# Estimates from a network trained on simulations for possibly hypothetical materials (not simulated directly)

With ML-HSE06 on a learned potential's paths, we obtain for migration of the Te vacancy in tin(II) telluride (SnTe) in #62 (ion charge: -2, path: the easiest) an E_mig of 0.49 eV.
With ML-r2SCAN on a learned potential's paths, we obtain for migration of the Zn vacancy in Sc2ZnN in #194 (path: the easiest) an E_mig of 0.49 eV.
With ML-HSE06 on a learned potential's paths, we obtain for migration of the Sr vacancy in SrCuO2 in #123 (ion charge: 2, path: the easiest) an E_mig of 2.10 eV.
With ML-r2SCAN on a learned potential's paths, we obtain for migration of the Sc vacancy in Sc6WO12 in #148 (ion charge: 3, path: the easiest) an E_mig of 2.33 eV.
Calculations on migration of the O vacancy in C13H11Cl2NO4 in #2 (ion charge: -2, path: the easiest) with ML-r2SCAN on a learned potential's paths yield an E_mig of 0.97 eV.
Calculations on interstitial Li diffusion in LiSrCuO2 in #139 (ion charge: 2, path: the easiest) with ML-HSE06 on a learned potential's paths yield an E_mig of 0.36 eV.
Calculations on Al migration by the interstitial mechanism in MgZr2Al12SiGe2P18 in P-1 (charge: 3, path: the easiest) with ML-HSE06 on a learned potential's paths yield an E_mig of 1.04 eV.
With ML-HSE06 on a learned potential's paths, we obtain for migration of the Cu vacancy in ZnCuF4 in #155 (ion charge: 2, path: the easiest) an E_mig of 1.16 eV.